Provenance: each value below was estimated by a machine-learned model emulating the named method, and none was calculated or measured. Some random noise has been added.

For Te on the Si sublattice at the interface that Si(111) forms with ScSi (remark: an idealized interface), the ML-estimated r2SCAN segregation energy (dopant energy at the best interface site minus that inside the semiconductor) is about -1.88 eV.
When one Cu atom in an interstitial position at the interface of Ru2Si on Ge(111) (remark: an idealized interface) is treated with ML-estimated r2SCAN, the best-site segregation energy (interface minus semiconductor interior) is -1.4 eV.
Result for an extra Mn atom between lattice sites attached to a cluster of one Zn substituted next to a vacancy in germanium, ML-estimated HSE06 level, trapping energy (energy released when the neutral cluster binds one more neutral interstitial): about 2.9 eV.
Based on ML-estimated HSE06, the defect-pair binding energy (all species neutral, positive for attraction) for one As atom in place of a host B atom next to interstitial Li in bulk hexagonal BN is estimated at 2.2 eV.
Property: interface segregation energy (referenced to the dopant inside the semiconductor, negative if the best interface site attracts it); system: an interstitial Ag atom at the junction of HfMo2 and Si(001) (remark: an idealized interface); ML-estimated r2SCAN value: -2.4 eV.
System: Fe on a host lattice site and one Te atom in place of a host Si atom side by side in Si (Fd-3m); functional: ML-estimated HSE06; pair stabilization energy (energy saved by combining two neutral defects into a neutral complex): 2.1 eV.
The ML-estimated HSE06 data give the binding energy (energy released when two neutral defects form a neutral pair) for the 1NN complex of an interstitial Cu atom with Br on the N sublattice in bulk hexagonal BN as 2.38 eV.
The entry for the Hf interstitial trapped at the V_In defect in InGaAs2 (P-4m2) records the ML-estimated HSE06 neutral-state binding energy as about 3.4 eV.
If you need the work of separation (relaxed separated slabs minus the joined interface, per unit area, with the impurity on its preferred side) for Pt(111) on pseudobrookite-type Ta3N5(110) with B at an areal density of 13.3 nm^-2 trapped beneath the film (remark: not checked against measurements), ML-estimated r2SCAN gives about 1.7 J/m2.
The work of separation that ML-estimated r2SCAN assigns to Tl(0001) on rhombohedral MoB2-type MoB2(01-12) with F at a coverage of 1.50 ML where the two meet (remark: not checked against measurements) is 0.6 J/m².
Turning to Ca at a site normally held by Zn as a nearest neighbour of Zr at a site normally held by Zn in InGaZnO4 (P2/m), the ML-estimated HSE06 defect binding energy (pair and separate parts all uncharged, positive means bound) amounts to about 0.31 eV.
Estimated pair binding energy (neutral charge states, negative if unbound) for rhombohedral LaAlO3 containing the Ga-on-La substitution and a vacancy on the Al sublattice as nearest neighbours (ML-estimated HSE06): about 1.47 eV.
If ML-estimated r2SCAN is used for Ni(111)/ZrN(110) (rock salt structure) with 7.9e14 atoms/cm² of H between film and substrate (remark: not checked against measurements), the resulting relaxed work of separation (impurity left on the energetically preferred surface) is 2.18 J/m².
This section concerns the Ti2Pd (relaxed from COD 1522585)/SiGe(001) heterointerface hosting interstitial Cl (remark: an idealized interface), whose segregation energy (final minus initial energy as the dopant leaves the semiconductor interior for the best interface site) in ML-estimated r2SCAN is about -2.6 eV.
System: a defect pair in Al2O3 (R-3c) with B substituting for Al next to one F atom in place of a host O atom; functional: ML-estimated HSE06; defect binding energy (pair and separate parts all uncharged, positive means bound): about 1.9 eV.
